Machine-learning estimates, not calculations

β-Ga2O3 in C2/m, B on Ga's site next to interstitial O / surrogate HSE06 (remark: shallow levels aren't counted) / (2+/+) charge transition level above the VBM 0.6 eV
corundum (Al2O3), Te-Mg pair (Te_O–Mg_Al) / estimated HSE06 / binding energy of the complex (energy released on pairing) for Mg_Al⁻ + Te_O⁺ ⇌ (Mg_Al–Te_O)⁰ 0.92 eV
monoclinic HfO2, H-Cu pair (H_i–Cu_i) / estimated HSE06 (remark: shallow levels aren't counted) / (0/2-) charge transition level above the VBM 5.2 eV
GaN, Ga-Be pair (Ga_i–Be_i) / ML-HSE06 (remark: shallow levels aren't counted) / (2+/+) charge transition level above the VBM 2.59 eV
C in Fd-3m, Be on C's site next to Sc on C's site / surrogate HSE06 / binding energy of the complex (energy released on pairing) for Be_C⁻ + Sc_C⁰ ⇌ (Be_C–Sc_C)⁻ 4.17 eV
HfZrO4 in Pc, Cd on Zr's site next to Re on Zr's site, an ordered alloy / surrogate HSE06 (remark: shallow levels aren't counted) / (-/2-) charge transition level above the VBM 3.94 eV
Cu2O in Pn-3m, interstitial Cl next to interstitial K / ML-estimated HSE06 / binding energy of the complex (energy released on pairing) for Cl_i⁺ + K_i⁺ ⇌ (Cl_i–K_i)²⁺ -0.16 eV
4H-SiC, Co-C pair (Co_i–C_Si) / ML-predicted HSE06 (remark: shallow levels aren't counted) / (2+/+) charge transition level above the VBM 1.11 eV
2H-MoS2, vacancy-Al pair (V_Mo–Al_Mo) / estimated HSE06 / binding energy of the complex (energy released on pairing) for neutral defects 1.17 eV
monoclinic ZrO2 in P21/c, C on O's site next to interstitial Cl / ML-HSE06 / binding energy of the complex (energy released on pairing) for C_O³⁺ + Cl_i⁰ ⇌ (C_O–Cl_i)³⁺ 1.57 eV
rutile SnO2, migration of the Nb interstitial, +5 charge state / ML-predicted r2SCAN / migration barrier 1.04 eV
cubic Y2O3 in No. 206, Zr-Li pair (Zr_Y–Li_Y) / ML-predicted HSE06 (remark: shallow levels aren't counted) / (-/2-) charge transition level above the VBM 5.55 eV
InGaZnO4 in No. 10, Zn-N pair (Zn_Ga–N_O), long-range-ordered alloy / estimated HSE06 / binding energy of the complex (energy released on pairing) for N_O⁴⁺ + Zn_Ga⁻ ⇌ (N_O–Zn_Ga)³⁺ 2.24 eV
AlN, Li-Si pair (Li_i–Si_Al) / surrogate HSE06 (remark: shallow levels aren't counted) / (2+/0) charge transition level above the VBM 4.53 eV
Si, Ni-Sc pair (Ni_i–Sc_Si) / ML-predicted HSE06 (remark: shallow levels aren't counted) / (+/0) charge transition level above the VBM 0.29 eV
hexagonal BN, Na-N pair (Na_i–N_B) / ML-HSE06 / binding energy of the complex (energy released on pairing) for N_B⁻ + Na_i⁻ ⇌ (N_B–Na_i)²⁻ 3.01 eV